Estimated by a model fitted to DFT

1. fcc Cu(100) on ferroelectric orthorhombic HfO$_{2}$(110): ML-r²SCAN+rVV10 (remark: this method failed a lab check: work of separation) work per unit area to separate the interface into two free surfaces 1.52 J/m²
2. hexagonal Zr(10-10) on hexagonal Mo$_{2}$GaC(10-12): ML-r²SCAN+rVV10 work per unit area to separate the interface into two free surfaces 4.56 J/m²
3. hexagonal MnSb(10-10) on cubic NaCl(100): ML-r²SCAN+rVV10 (remark: this method failed a lab check: work of separation) work per unit area to separate the interface into two free surfaces 0.21 J/m²
4. orthorhombic ZrPtGe(101) on D0a Cu$_{3}$Al(021): ML-r²SCAN+rVV10 work per unit area to separate the interface into two free surfaces 3.03 J/m²
5. P213 RuSi(110) on P-43m Cu3NbSe4(110): ML-r²SCAN+rVV10 work per unit area to separate the interface into two free surfaces 1.35 J/m²
6. Fm-3m InTe(100) on I41/a BaAu2O4(101): ML-r²SCAN+rVV10 (remark: this method failed a lab check: work of separation) work per unit area to separate the interface into two free surfaces 0.89 J/m²
7. cubic BaMoO$_{3}$(110) on monoclinic TaSe$_{3}$(001): ML-r²SCAN+rVV10 work per unit area to separate the interface into two free surfaces 0.81 J/m²
8. MAX-phase V$_{2}$GaC(0001) on orthorhombic CsO(010): ML-r²SCAN+rVV10 (remark: this method failed a lab check: work of separation) work per unit area to separate the interface into two free surfaces 2.07 J/m²